Predictions of a model fitted to DFT for real and hypothetical materials (not simulated directly).

ML-r²SCAN+rVV10 gives amorphous Ti85Bi7Si8 oxide (remark: a learned potential made the glass) an average bond length of 1.95 Å. ML-r2SCAN predicts that glassy Ta-Ti-Y (17 at.% Ti and 6 at.% Y, balance Ta) (remark: a learned potential made the glass) has an average bond length of 3.01 Å. ML-r²SCAN+rVV10 gives amorphous Al46Si38Mg16 oxide (remark: a learned potential made the glass) an average bond length of 1.78 Å. ML-r²SCAN+rVV10 predicts that (Ge₀.₉Si₀.₁)O₂ glass (remark: a learned potential made the glass) has an average bond length of 1.74 Å.